Surrogate-model predictions

| compound | system | method | pair binding energy (Ca(Ga) (q = -1) + In(Ga) (q = 0) ⇌ (Ca(Ga)-In(Ga)) (q = -1), > 0 is attractive) [eV] |
|---|---|---|---|
| GaAs | (In(Ga) + Ca(Ga)) complex | ML-estimated HSE06 | -0.05 |